Machine-learning estimates, not calculations

α-Al2O3 (space group R-3c), Sc on Al's site next to Ti on Al's site
functional: ML-hybrid DFT (HSE06)
E_bind (Sc_{Al}⁰ + Ti_{Al}⁺¹ -> (Sc_{Al}-Ti_{Al})⁺¹, > 0 is attractive): 0.13 eV

ferroelectric orthorhombic hafnium oxide, Mn_{Hf}-Na_{Hf} pair
functional: estimated hybrid DFT (HSE06)
remark: shallow levels aren't counted
transition level (−3/−4) above Ev: 2.73 eV

InGaZnO4 (space group P2/m), Ca on Ga's site next to Mg on Zn's site, an ordered alloy
functional: ML-predicted hybrid DFT (HSE06)
E_bind (Ca_{Ga}⁺¹ + Mg_{Zn}⁰ -> (Ca_{Ga}-Mg_{Zn})⁺¹, > 0 is attractive): 0.04 eV

GeO2 (space group P42/mnm), Cr migration by the interstitial mechanism, rutile, charge +2
functional: ML-predicted DFT (r2SCAN)
migration barrier: 1.03 eV

zircon (ZrSiO₄), Al_{Si}-Crᵢ pair
functional: ML-predicted hybrid DFT (HSE06)
E_bind (Al_{Si}⁻¹ + Crᵢ⁺¹ -> (Al_{Si}-Crᵢ)⁰, > 0 is attractive): 0.68 eV

quartz (silica) (space group P3₂21, no. 154), Liᵢ-Siᵢ pair
functional: ML-estimated hybrid DFT (HSE06)
remark: shallow levels aren't counted
acceptor level (0/−1) above Ev: 7.11 eV

3C-silicon carbide (space group F-43m, no. 216), Sb_{C}-V_{C} pair
functional: ML-hybrid DFT (HSE06)
E_bind (neutral pair from neutral constituents, > 0 is attractive): 1.97 eV

HfZrO₄ (HZO) (space group Pc, no. 7), Ba_{Zr}-La_{Zr} pair, ordered alloy
functional: ML-predicted hybrid DFT (HSE06)
E_bind (Ba_{Zr}⁺¹ + La_{Zr}⁻¹ -> (Ba_{Zr}-La_{Zr})⁰, > 0 is attractive): 0.3 eV